Predictions of a model fitted to DFT for materials that may not exist (not simulated directly).

Q: What does ML-r2SCAN give for the (01-18) surface of barium hafnium oxide (Ba2Hf7O16) [R-3, #148] (from the bulk band edges)?
A: The ionisation energy is 6.15 eV.